A fitted model's guesses for materials that may not exist.

ML-HSE run on CaNiO2 in No. 15 finished: predicted bandgap = 4.51 eV
ML-HSE06 with spin–orbit coupling run on In0.125Ga0.875As0.8125P0.1875/In0.625Al0.375P on Zn0.625Cd0.375Te(001) (remark: this method failed a lab check) finished: hole barrier from In0.125Ga0.875As0.8125P0.1875 into In0.625Al0.375P = 0.55 eV
ML-r2SCAN+rVV10 with HSE06 band edges run on P63/mmc Zr3Al3C5(0001) on R-3m GeSb2Te4(0001) (remark: this method failed a lab check) finished: Schottky barrier height for electrons = -0.16 eV
ML-r²SCAN run on Li2MgGeSe4 in No. 7, temperature: 300 finished: direction-averaged phonon thermal conductivity of the isotopically pure crystal at 300 K from the Boltzmann transport equation with r2SCAN = 4.5 W m-1 K-1
ML-r2SCAN+rVV10 with HSE06 band edges run on 1L-BiOCl contacted by PdTe2 (remark: this method failed a lab check) finished: Schottky barrier height for electrons = 0.11 eV
ML-HSE06 with spin–orbit coupling run on In0.375Al0.5Ga0.125N/In0.1875Al0.375Ga0.4375N heterojunction on AlN(0001) (remark: this method failed a lab check) finished: hole barrier from In0.375Al0.5Ga0.125N into In0.1875Al0.375Ga0.4375N = 0.22 eV
ML-GGA-PBEsol run on YPuTaCu2 in R-3m finished: bulk modulus B0 = 100 GPa
ML-r2SCAN+rVV10 run on Fm-3m SrO(100) on Fd-3m Ge(110) (remark: this method failed a lab check) finished: work of separation = 0.59 J/m²
ML-r2SCAN with HSE06 band edges run on Pt3In on O-terminated diamond (110) (remark: this method failed a lab check) finished: Schottky barrier height for electrons = 3.10 eV
ML-r²SCAN run on Nb4N5 on AlGaSb2 (110) finished: interface energy per unit area = 1.35 J/m²
ML-r2SCAN with HSE06 band edges run on MnAl2Te4 in I-42m, Mg on Al's site (remark: further charges may be stable) finished: (0/-) defect level above the top of the valence band = 0.20 eV
ML-r²SCAN run on ordered Ba1.2Ca1.8Zr2 in No. 7 finished: shear modulus G = 12.0 GPa